Properties predicted by machine learning for known or invented materials (not calculations)

Crystal	Method	Remark	Static relative permittivity ε$_r$
non-crystalline nickel-aluminum (89 at.% Ni and 11 at.% Al, ρ = 3.299 g/cm³)	ML-r²SCAN	a learned potential made the glass	15.4
Ta$_{23.8}$Y$_{8.3}$Si$_{2.4}$O$_{43.3}$N$_{22.3}$ glass	ML-r²SCAN	a learned potential made the glass	21.6